Estimated by a model fitted to DFT

## monoclinic TiO(201) deposited on rhombohedral RbTbSe<sub>2</sub>(10-11)
surrogate r2SCAN+rVV10 results
remark: this method failed a lab check: work of separation
work of separation per unit area: 1.1 J m-2

## cubic ZrN(100) deposited on hexagonal Tc(0001)
surrogate r2SCAN+rVV10 results
work of separation per unit area: 3.2 J m-2